Machine-learned estimates follow: all values approximate what the named method would give, and none is a calculation or measurement. Some random noise has been added.

In the estimated r2SCAN description of Nb at an interstitial site sitting between the Hf2Cu film and the Si(110) surface (remark: an idealized interface), the interface segregation energy (lowest-energy interface site minus semiconductor bulk site) is -1.9 eV.
Here the defect binding energy (pair and separate parts all uncharged, positive means bound) for Cr at an interstitial site adjacent to the W_i defect in ZnS is given by estimated HSE06 as 3.1 eV.
When the H_i defect paired with the C_i defect at nearest-neighbour distance in 4H-SiC is treated with estimated HSE06, the pair stabilization energy (energy saved by combining two neutral defects into a neutral complex) is 2.8 eV.
The short answer is that the estimated r2SCAN relaxed separation work (lower of the values for leaving the impurity on the film or on the substrate) for the Rh(111)/β-YF3-type YF3(010) stack with Mn at a dose of 1.3e15 cm^-2 between the layers (remark: not checked against measurements) is 0.72 J/m².
Checked the estimated HSE06 binding energy for Sc substituting for Mg in the first coordination shell of a vacant Mg site in MgO (remark: all defects neutral) and got 4.93 eV.
We report the estimated HSE06 stepwise interstitial binding energy for interstitial Pd added to a vacant site bordered by four Si in substitutional positions in Ge (remark: all defects neutral) as 4.2 eV.
We consider the nearest-neighbour configuration of the S interstitial and interstitial B in germanium, for which the estimated HSE06 binding energy (drop in energy from two distant neutral defects to one neutral pair) is about 1.59 eV.
The estimated r2SCAN work of separation for a layer of Os(0001) on a substrate of C54-type TiSi2(010) with 6.2 Si atoms per square nanometre sandwiched between them (remark: not checked against measurements) is 3.1 J/m2.
When Na substituting for Si as a nearest neighbour of F on the Ge sublattice in SiGe, ordered as zinc blende (the real alloy is random) (remark: all defects neutral) is treated with estimated HSE06, the pair binding energy is about 3.4 eV.
Estimated HSE06 | an extra Fe atom between lattice sites immediately neighbouring B at a site normally held by Al in wurtzite AlN | pair binding strength (energy by which the neutral pair lies below its separate neutral constituents) | about 2.05 eV
For the bulk-to-interface transfer energy (dopant energy at the best interface site minus that in the semiconductor) of a single B atom replacing Si sitting between the TiCr2 film and the Si(111) surface (remark: an idealized interface), estimated r2SCAN yields -0.64 eV.
This section concerns the Bi_As substitutional defect with one Cl atom in an interstitial position as its nearest neighbour in zinc-blende GaAs (remark: all defects neutral), whose pairwise binding energy in estimated HSE06 is 0.3 eV.
The estimated r2SCAN number for the work of separation of the NiAl(110)/C40-type VSi2(11-21) stack with 8.6 atoms of Si per square nanometre between the layers (remark: not checked against measurements) is about 1.9 J/m².
The entry for the Pt(111)/rhenium trioxide-type ReO3(110) stack with a sheet density of 7.6e14 C atoms per cm² between the layers (remark: not checked against measurements) records the estimated r2SCAN interfacial work of separation (both surfaces relaxed, impurity retained by the one that binds it more strongly) as 0.75 J/m2.
For YPt3 (relaxed from COD 1537937) on Ge(110) with one S atom in place of a host Ge atom at the interface (remark: an idealized interface), the estimated r2SCAN best-site segregation energy (interface minus semiconductor interior) is about -3.1 eV.
Using estimated HSE06, we find that the pair dissociation energy (energy needed to split the neutral pair into isolated neutral defects) for the nearest-neighbour configuration of the P_Si substitutional defect and a vacancy left by a missing O atom in zircon, ZrSiO4 is about 0.95 eV.
